crystal & space group & case & theory & remark & result \\
\hline
Ag3Au3Mn2 & #189 & - & ML-r²SCAN & - & estimated Eg^SOC 0.00 eV \\
Ca3Mg2Cu2P4 & #164 & - & ML-HSE & - & estimated smallest valence-to-conduction band separation at the same k-point 1.63 eV \\
amorphous Mg62Si38 oxynitride with 48% N & - & - & ML-r2SCAN+rVV10 & a learned potential made the glass & average cation coordination number 4.37 \\
MgAl3GeN5 & #160 & - & ML-r2SCAN shifted to the HSE06 gap & - & n(589 nm) 2.12 \\
La3RhCCl3 & #11 & - & ML-r²SCAN & - & ⟨ε2^inter⟩ (800–2500 nm) 5.0 \\
Sr2MnTaO6 & #12 & - & ML-r2SCAN+U & - & relative change in magnetic moment per unit volumetric strain, (dM/M)/(dV/V) 0.22 \\
La2Ni2Ag & #71 & - & ML-r²SCAN & - & R at λ = 550 nm 55.4 % \\
CuAu2Zn8 & #12 & - & ML-r²SCAN & - & luminous transmittance T_lum for a 10 nm thin film 19.8 % \\
Fm-3m TiN(100) on F-43m GaAs(110) & - & - & ML-r2SCAN+rVV10 & - & shortest nearest-neighbour distance across the interface 2.80 Å \\
Mg7Ge8Ru8W & #166 & - & ML-r²SCAN & - & interband imaginary permittivity ε″ at 0.5 eV 31.6 \\
Mn2ZnC & #160 & - & ML-r²SCAN & - & solar absorptance at zero transmittance 44.9 % \\
Pd2O3 & Cmmm & - & ML-r²SCAN & - & interband imaginary permittivity ε″ at 0.75 eV 11.0 \\
MgAl2S4 & #166 & Ge-for-Al substitution, optimal growth conditions for forming the defect & ML-r2SCAN+rVV10 with HSE06 band edges & further charges may be stable & charge-state -1 formation energy (EF at the VB maximum) 2.45 eV \\
LuGa4 & #139 & - & ML-r²SCAN & - & interband imaginary permittivity ε″ at 1.25 eV 40.7 \\
AgScSnSe4 & #4 & - & ML-r2SCAN+rVV10 & - & mass-specific isochoric heat capacity at 298 K 0.285 J/g·K \\
CeTh3Br8F4 & #14 & - & ML-r2SCAN+rVV10 & - & energy separation to the next conduction band of the same spin 0.02 eV \\
Ca3IrSn & #127 & - & ML-r²SCAN & - & ratio of absorption cross-section to particle volume for a small sphere suspended in water at wavelengths of 700 to 1350 nm 6.01 μm²/μm³ \\
MgRuBe & Fddd & - & ML-r²SCAN & - & rms electron group velocity at EF 3.81 ×10⁵ m/s \\
YGa2SiWN6 & #161 & - & ML-GW (G0W0@r2SCAN) & - & estimated minimum vertical band gap in the presence of SOC 1.79 eV \\
La12Zr3Al4Pt4 & #71 & - & ML-r²SCAN & - & ⟨ε2^inter⟩ (800–2500 nm) 45.0 \\
ErGaO3 & #161 & - & ML-HSE & 4f levels left out & estimated smallest valence-to-conduction band separation at the same k-point 5.51 eV \\
RbKZnCl4 & #11 & - & ML-r2SCAN+U+rVV10 shifted to the HSE06 gap & - & Abbe number Vd 47.8 \\
MnCrVO6 & #4 & - & ML-r2SCAN+U+rVV10 shifted to the HSE06 gap & - & optical absorption edge at 10 μm⁻¹ (direct transitions only) 2.31 eV \\
cubic SrS (100)/t-HfO2 (001) heterojunction, coincidence cell 2 & - & - & ML-r2SCAN+rVV10 with HSE06 band edges & - & conduction-band offset (SrS minus HfO2) -0.09 eV \\
NbNi6Ga & #221 & - & ML-r²SCAN & - & ⟨ε2^inter⟩ (800–2500 nm) 55.9 \\
cubic AcH2 (110) deposited on rhombohedral Ga2O3 (01-12) & - & - & ML-r2SCAN+rVV10 & - & shortest nearest-neighbour distance across the interface 2.01 Å \\
SiBrF3 & #14 & - & ML-r2SCAN+rVV10 & - & B/G 1.55 \\
Nb3Pd2Rh & #123 & - & ML-r²SCAN & - & interband imaginary permittivity ε″ at 3 eV 15.9 \\
Ba2Pd4CoCl3 & #115 & - & ML-r²SCAN & - & elastic constant C44 21.8 GPa \\
In5NiC3 & #160 & - & ML-r²SCAN & - & energy of the lowest plasmon mode 12.1 eV \\
La2PdAl & #44 & - & ML-r²SCAN & - & solar absorptance at zero transmittance 38.5 % \\
Ti3SbNF & #89 & neutral N monovacancy & ML-r²SCAN & - & vacancy-induced change in total magnetic moment 0.006 μB \\